Neural-network predictions for materials that may not exist

We ran ML-HSE06 on the (001) surface of Fe2SnO2S3 (space group Pnma, no. 62) (from the bulk band edges) and found that its E_vac − E_VBM is 6.7 eV.
We ran ML-r²SCAN+rVV10 on C6H16N6O10Zn (space group C2/c) (remark: without LO-TO splitting) and found that its ω_max(Γ) is 3640 cm^-1.
When Ce incorporated on the Ba sublattice in Ba2Ge (space group Pnma, no. 62) (growth conditions giving the lowest defect formation energy) is calculated with ML-r²SCAN with HSE06 band edges (remark: further charges may be stable), the defect formation energy with E_F halfway between the VBM and CBM is 0.1 eV.
When the (110) surface of MnZrN2 (space group I-42d) is calculated with ML-r²SCAN, the E_vac − E_VBM is 3.3 eV.
When Co0.67Nb0.27Ni0.06 amorphous alloy is calculated with ML-r²SCAN (remark: a learned potential made the glass), the formation energy per atom (E_form) is 0.1 eV atom⁻¹.
When AgTe2 (space group Pnma, no. 62) is calculated with ML-r²SCAN+rVV10, the ω_p is 3.9 eV.
We ran ML-r²SCAN+U on RbCrSiW2O10 (space group P43212, no. 96) and found that its bulk modulus B is 144 GPa.
When a tetragonal CoPt(001)/NaCl-type LuN(100) stack is calculated with ML-r²SCAN+rVV10 with HSE06 band edges (remark: this method failed a lab check), the electron injection barrier is 0.1 eV.
When a single Mo ↔ Nb site swap in NbMo2O3 (space group P4/mmm, no. 123) (charge: 0) is calculated with ML-r²SCAN, the formation energy of a close antisite pair is 0.4 eV.
We ran ML-HSE06 on Sr14Te16At2Pb3 (space group P3m1) and found that its estimated energy gap is 2.1 eV.
When C11H8ClN5O7 (space group P-1, no. 2) is calculated with ML-r²SCAN+rVV10, the formation energy from the elements is -0.1 eV atom⁻¹.
When CaAl2O(ScO3)2 (space group R32, no. 155) is calculated with ML-r²SCAN, the estimated energy gap is 4.9 eV.
When the In0.25Al0.4375Ga0.3125N–HgTe heterointerface, pseudomorphic on GaN(10−10) is calculated with ML-HSE06 + SOC (remark: this method failed a lab check), the CBO (HgTe − In0.25Al0.4375Ga0.3125N) is -0.9 eV.
We ran ML-RPBE on the (001) surface of Co2Pt3 (space group I4/mmm, no. 139) and found that its DFT (RPBE) adsorption energy for O* is 1.8 eV.
We ran ML-r²SCAN with HSE06 band edges on Ge incorporated on the P sublattice in CuSi2P3 (space group Cc, no. 9) (remark: further charges may be stable) and found that its transition level ε(1+/0) measured from the VBM is 0.0 eV.
We ran ML-r²SCAN+rVV10 with HSE06 band edges on a NaCl-type HoS(100)/monoclinic Pb2O3(100) stack (remark: this method failed a lab check; 4f levels left out) and found that its electron injection barrier is 0.3 eV.
We ran ML-r²SCAN+rVV10 with HSE06 band edges on I41/a SrWO4(001) on P63mc GaN(11-20) and found that its VBO (SrWO4 − GaN) is -2.1 eV.
We ran ML-r²SCAN on La2YGaO (space group P4/mmm) and found that its bulk modulus B is 76 GPa.
When Cs3Mg4(CO3)3F5 (space group P63mc, no. 186) is calculated with ML-r²SCAN, the formation energy from the elements is -2.7 eV atom⁻¹.
When Fm-3m Au(100) on Fddd TiSi2(001) is calculated with ML-r²SCAN+rVV10 (remark: this method failed a lab check), the work of separation per unit area is 2.9 J m⁻².
When Ti3NbIn2C2 (space group P3m1, no. 156) is calculated with ML-r²SCAN, the bulk modulus B is 148 GPa.
When barium zirconium trisulfide (space group Pnma, no. 62) is calculated with ML-HSE06, the estimated energy gap is 1.7 eV.
When Zr2Sc12C7N7 (space group P-1, no. 2) is calculated with ML-r²SCAN, the estimated energy gap is 0.0 eV.
We ran ML-r²SCAN on Ag3Mn3TiS8 (space group R-3m) and found that its formation energy from the elements is -0.8 eV atom⁻¹.
We ran ML-r²SCAN on the (11-22) surface of Be5Ni6OsPd8 (space group P-6m2) and found that its vacuum work function is 4.7 eV.
When Ti9In4C6 (space group P1) is calculated with ML-r²SCAN, the ω_p is 2.9 eV.
When Sr2PtZn3 (space group Fmmm, no. 69) is calculated with ML-r²SCAN, the bulk modulus B is 48 GPa.
We ran ML-r²SCAN with HSE06's shift on a-Si0.58P0.26Zr0.16O2.13 (remark: a learned potential made the glass; this method failed a lab check) and found that its estimated Tauc optical gap is 6.1 eV.
We ran ML-r²SCAN on amorphous Fe43Co41Nb16 (remark: a learned potential made the glass; the modulus is about 15% above a fully relaxed glass's) and found that its elastic modulus (E) is 153 GPa.
When La2Pd2O7 (space group Fd-3m, no. 227) is calculated with ML-r²SCAN, the elastic shear modulus is 76 GPa.
When Zr7N8 (space group C2/m, no. 12) is calculated with ML-r²SCAN, the bulk resistivity at room temperature is 35 uOhm cm.
We ran ML-r²SCAN with HSE06 band edges on a vacant O site in Ba2MgMoO6 (space group Fm-3m, no. 225) (growth conditions giving the lowest defect formation energy) (remark: further charges may be stable) and found that its defect formation energy with E_F halfway between the VBM and CBM is -1.5 eV.